A fitted model's guesses for known or invented materials (not calculations)

Zr2TiO (R-3m), (10-14) surface; ML-RPBE; RPBE adsorption energy of H -1.03 eV